# Machine-learning estimates for possibly hypothetical materials (not calculations)

According to ML-hybrid DFT (HSE06), TlCaSiH3Br2 (Pna21) has a predicted energy gap of 3.53 eV. At the ML-hybrid DFT (HSE06) level, Mn3Tl2Se6 (C2/m) shows a predicted energy gap of 0.00 eV. According to ML-PBE0, Hf8NiBa7F48 (R-3) has a predicted energy gap of 7.99 eV. At the ML-hybrid DFT (HSE06) level, LaYZnAl (F-43m) shows a predicted energy gap of 0.00 eV. According to ML-hybrid DFT (HSE06), NaCsSeCl2F4 (P-1) has a predicted energy gap of 4.76 eV. According to ML-hybrid DFT (HSE06), Sr4RhPt (C2/c) has a predicted energy gap of 0.00 eV. At the ML-hybrid DFT (HSE06) level, NbGaNiSe3 (Cmcm) shows a predicted energy gap of 0.00 eV. At the ML-hybrid DFT (HSE06) level, RuNiLaCaO6 (Cm) shows a predicted energy gap of 2.51 eV. According to ML-hybrid DFT (HSE06), Ti2Pb2Cs2O7 (P-3m1) has a predicted energy gap of 4.47 eV. At the ML-hybrid DFT (HSE06) level, PbPd4Sb2S (I-42m) shows a predicted energy gap of 0.00 eV. According to ML-hybrid DFT (HSE06), TbN3O4·2H2O (C2/c) (remark: 4f levels left out) has a predicted energy gap of 4.83 eV. According to ML-hybrid DFT (HSE06), Mg2SnN (P63/mmc) has a predicted energy gap of 0.00 eV. According to ML-DD-RSH-CAM with spin-orbit coupling, Li2CdGeS4 (Pmn21) has a predicted energy gap of 4.34 eV. At the ML-hybrid DFT (HSE06) level, MoSn3Re4Sr2Ba6O24 (P2_12_12_1) shows a predicted energy gap of 1.41 eV. According to ML-hybrid DFT (HSE06), VBi2S4 (C2/m) has a predicted energy gap of 1.40 eV. According to ML-hybrid DFT (HSE06), Rh2Sn5Cu12VHfSr3 (P-1) has a predicted energy gap of 0.00 eV. At the ML-hybrid DFT (HSE06) level, Pb24Ru2In6Cd3Cs18 (P-4m2) shows a predicted energy gap of 0.38 eV. At the ML-hybrid DFT (HSE06) level, Si3Sn3Se2S4 (Cm) shows a predicted energy gap of 0.71 eV. At the ML-GW (G₀W₀@r2SCAN) level, Ta2(SeTe3)2(SeTe4) (C2/c) shows a predicted energy gap of 0.81 eV. At the ML-hybrid DFT (HSE06) level, AlNiCaO4 (P2_1/c) shows a predicted energy gap of 1.88 eV. According to ML-hybrid DFT (HSE06), Hf3Au2Bi4 (C2/m) has a predicted energy gap of 0.00 eV. At the ML-hybrid DFT (HSE06) level, Sc3Sb2AsO12 (I4_1/amd) shows a predicted energy gap of 4.01 eV. According to ML-hybrid DFT (HSE06), Li6Si2SnTeO11 (P2_1) has a predicted energy gap of 4.59 eV. According to ML-hybrid DFT (HSE06), Bi2La (Pnnm) has a predicted energy gap of 0.00 eV. According to ML-hybrid DFT (HSE06), CsCeGaS4 (P212121) has a predicted energy gap of 1.93 eV. At the ML-hybrid DFT (HSE06) level, Sn3SeY3 (P2_1/m) shows a predicted energy gap of 0.00 eV. According to ML-hybrid DFT (HSE06), SbAsI6F12 (C2/c) has a predicted energy gap of 1.92 eV. According to ML-hybrid DFT (HSE06), CdK2Cs2Sb2 (R-3m) has a predicted energy gap of 1.36 eV. According to ML-hybrid DFT (HSE06), C2H9CuNO7P2 (P-1) has a predicted energy gap of 4.39 eV. At the ML-hybrid DFT (HSE06) level, Bi6SnSb2Se (C2) shows a predicted energy gap of 0.00 eV. At the ML-HSE06+D3 level, BiBaO2Br (Cmcm) shows a predicted energy gap of 4.23 eV. At the ML-GW (G₀W₀@HSE06) level, lanthanum oxide (Ia-3) shows a predicted energy gap of 5.84 eV.